Machine-learning estimates, not calculations

Within ML-predicted HSE06, the Hf_Al-K_i complex in wurtzite AlN (space group P63mc) is found to have a binding energy with the Fermi level at mid-gap of -0.37 eV. Al occupying one Si site as a nearest neighbour of a single Co atom replacing Si in 4H-SiC was studied in ML-estimated HSE06, where its neutral binding energy equals 1.03 eV. A nearest-neighbor pair of La on the Al site and Fe substituting for Al in sapphire (Al2O3) was studied in ML-estimated HSE06, where its fixed-charge binding energy (q = +2) equals 0.39 eV. Within ML-HSE06, the nearest-neighbour configuration of a single Ca atom replacing Hf and a vacant O site in Hf0.5Zr0.5O2 in hafnia's polar orthorhombic form, with Hf and Zr in alternate (001) planes is found to have a binding energy (positive if they attract) (Ca_Hf(0) + v_O(+2) → Ca_Hf–v_O(+2)) of 0.92 eV.